Throughout this document, values are a machine-learned model's estimates of what the named functional would produce, not calculations or measurements. Some random noise has been added.

Here the E_bind (neutral defects, > 0 is attractive) for a complex of Ta in an interstitial position and Cr in an interstitial position in rutile TiO2 is given by surrogate HSE as -0.6 eV.
Estimated Eb for neutral defects (positive if bound) for a complex of a W interstitial defect and Ba substituting for Ga (W_i–Ba_Ga) in beta-Ga2O3 (surrogate HSE): 4.6 eV.
If you need the Eb for neutral defects (energy cost of separating the pair) for interstitial Pd adjacent to interstitial vanadium in tetragonal GeO2, surrogate HSE gives 1.63 eV.
Modelling Sb on Sn's site next to interstitial Zr in rutile SnO2 (P42/mnm) with surrogate HSE, one finds that the binding energy (positive if they attract) (between neutral defects) is 0.23 eV.
The surrogate HSE functional places the binding energy of the complex (positive if bound) for neutral defects for an arsenic–scandium defect pair (As_S–Sc_W) in tungstenite (WS₂) (P6₃/mmc) at about 0.2 eV.
Turning to the nearest-neighbour configuration of one oxygen atom adsorbed on the sheet and an adsorbed chromium atom in MoSe2 monolayer (remark: all defects neutral), the surrogate HSE binding energy amounts to 3.3 eV.
If surrogate HSE is used for the Mn_Si-N_O complex in HfSiO4 (I41/amd), the resulting pairing energy for neutral defects (energy cost of separating the pair) is 2.20 eV.
